Machine-learning estimates, not calculations

Calculations on the nearest-neighbour configuration of a single Na atom replacing Hf and Sc at a site normally held by Hf in polar orthorhombic HfO2 with ML-predicted HSE06 yield a complex binding energy, Na_Hf(-3) + Sc_Hf(-1) → Na_Hf–Sc_Hf(-4) of -0.43 eV.